These calculated values have been blurred a little, so none is exact

When B on Mg's site next to N on O's site in rock-salt MgO is calculated with approximate HSE06, the 0/-2 thermodynamic level (from VBM) is 6.07 eV.
When lithium substituting for gallium beside beryllium on the gallium site in wurtzite GaN is calculated with approximate HSE06, the binding energy evaluated at the conduction band's bottom is -0.87 eV.
We ran approximate HSE06 on a hydrogen atom at an interstitial site beside a chlorine atom occupying a sulfur site in zinc-blende ZnS and found that its pair binding energy (Cl_S(+1) + H_i(-1) → Cl_S–H_i(0)) is 1.07 eV.
When He_int, q = 0 in zinc-blende GaP is calculated with approximate r2SCAN, the rate-limiting migration barrier (in all three dimensions) is 0.87 eV.